Machine-learning estimates, not calculations

With surrogate HSE06, we obtain for a complex of a Fe-for-Al substitution and a Zr-for-Al substitution in wurtzite aluminum nitride (remark: shallow levels aren't counted) a (-1/-2) charge transition level above the VBM of 5.51 eV.

With ML-predicted HSE06, we obtain for N on O's site next to Na on Hf's site in HfO2 in Pca21 a pair binding energy (positive = bound) for N_O^{0} + Na_Hf^{-3} → (N_O–Na_Hf)^{-3} of 0.08 eV.

With ML-estimated HSE06, we obtain for a complex of a Na-for-Ga substitution and H at an interstitial site in beta-gallium oxide in C2/m, #12 a pair binding energy (positive = bound) for Fermi level at the host's own trapped hole's level of 0.5 eV.

With estimated r2SCAN, we obtain for Sr migration by the interstitial mechanism in Ge in Fd-3m (diamond-cubic, charge +2) a migration barrier of 1.5 eV.

With ML-predicted HSE06, we obtain for Ag on Si's site next to a vacancy of C in 4H-SiC in P63mc a pair binding energy (positive = bound) for Ag_Si^{-3} + V_C^{0} → (Ag_Si–V_C)^{-3} of 2.89 eV.

With ML-predicted HSE06, we obtain for a complex of an As-for-Zn substitution and a P-for-Ga substitution in IGZO in P2/m, #10 (ordered mixed crystal) (remark: shallow levels aren't counted) a (+5/+3) charge transition level below the CBM of 1.84 eV.

Calculations on Al on Si's site next to interstitial Li in alpha-quartz SiO2 in P3221 with ML-HSE06 yield a pair binding energy (positive = bound) for Al_Si^{-1} + Li_i^{-1} → (Al_Si–Li_i)^{-2} of -0.27 eV.

Calculations on a complex of a Ta-for-In substitution and Co at an interstitial site in c-indium oxide with ML-HSE06 yield a pair binding energy (positive = bound) for Ta_In^{+2} + Co_i^{+1} → (Ta_In–Co_i)^{+3} of -0.81 eV.

With surrogate HSE06, we obtain for a complex of a Hf-for-Ga substitution and a Te-for-As substitution in ZB gallium arsenide (remark: shallow levels aren't counted) a (+2/0) charge transition level above the VBM of 1.21 eV.

With ML-predicted r2SCAN, we obtain for Zn-vacancy-assisted migration of Zn-site In in wurtzite zinc oxide in P63mc, #186 (charge state -1) a migration barrier of 1.2 eV.

With ML-estimated HSE06, we obtain for a complex of substitutional O and F at an interstitial site in carbon in Fd-3m, #227 (remark: shallow levels aren't counted) a (-1/-2) charge transition level below the CBM of 0.06 eV.

Calculations on a complex of a C-for-Ga substitution and a Sb-for-Ga substitution in wurtzite gallium nitride in P63mc, #186 with estimated HSE06 yield a pair binding energy (positive = bound) for C_Ga^{+1} + Sb_Ga^{+2} → (C_Ga–Sb_Ga)^{+3} of -0.37 eV.

With ML-predicted HSE06, we obtain for Ga on Al's site next to Na on Al's site in alpha-Al2O3 in R-3c a pair binding energy (positive = bound) for Ga_Al^{0} + Na_Al^{+1} → (Ga_Al–Na_Al)^{+1} of 0.13 eV.

With estimated HSE06, we obtain for interstitial Mn next to interstitial N in monoclinic ZrO2 in P21/c a pair binding energy (positive = bound) for neutral defects of 2.18 eV.

With ML-predicted HSE06, we obtain for a complex of a La-for-Hf substitution and interstitial O in HZO in Pc, #7 (ordered mixed crystal) a pair binding energy (positive = bound) for Fermi level at the host's own trapped hole's level of 0.56 eV.

Calculations on a complex of a C-for-As substitution and a F-for-As substitution in cubic boron arsenide with ML-estimated HSE06 (remark: shallow levels aren't counted) yield a (0/-1) charge transition level above the VBM of 1.25 eV.